Machine-learning estimates, not calculations

Ge-I, one Li atom in an interstitial position directly beside Bi occupying one Ge site / ML-HSE06 / binding energy for E_F pinned at the conduction band's bottom 0.06 eV
monoclinic ZrO2, Sn on Zr's site next to interstitial F / estimated HSE06 / charge-neutral pair binding energy 0.06 eV
wurtzite ZnO, Cd_Zn-Ni_i pair / ML-predicted HSE06 / pair binding energy (Cd_Zn(0) + Ni_i(+2) → Cd_Zn–Ni_i(+2)) 0.11 eV
zinc-blende GaP, In at a Ga site paired with a K interstitial / ML-predicted HSE06 / neutral complex dissociation energy 0.08 eV
2H-WSe2, N on Se's site next to Si on W's site / ML-predicted HSE06 / pair binding energy at total charge 0 0.02 eV
4H-SiC, substitutional aluminum impurity at the silicon site neighboring an interstitial vanadium atom / ML-DFT-HSE06 / binding energy of the complex (isolated defects minus complex) for ($\mathrm{Al_{Si}}$-$\mathrm{vanadium_{i}}$)$^{0}$ formed from $\mathrm{Al_{Si}}^{-}$ + $\mathrm{vanadium_{i}}^{+}$ 0.86 eV
tetragonal SrTiO3, H interstitial beside substitutional C on the Sr sublattice / ML-predicted HSE06 / binding energy (positive if they attract) (C_Sr(-2) + H_i(+1) → C_Sr–H_i(-1)) 1.47 eV
alpha-quartz SiO2 (P3221), complex of an As_Si substitution and a Na atom at an interstitial site / ML-predicted HSE06 / binding energy of the complex formed via As_Si(0) + Na_i(+1) → As_Si–Na_i(+1) 0.32 eV
zinc-blende GaAs, substitutional N on the As site adjacent to Ni at an interstitial site / ML-predicted HSE06 / binding energy (positive if they attract) (between neutral defects) 0.29 eV
bixbyite In2O3 (Ia-3), single Lu atom replacing In directly beside one Zr atom in place of a host In atom / surrogate HSE06 / binding energy in the neutral charge state 0.06 eV
fluorite CaF2, interstitial K atom in the first coordination shell of the V_Ca defect / surrogate HSE06 / energy gain upon v_Ca(+1) + K_i(+1) → v_Ca–K_i(+2) 0.84 eV
rutile GeO2, one C atom in an interstitial position in the first coordination shell of an empty O lattice site / ML-HSE06 / binding energy when E_F lies at mid-gap 0.9 eV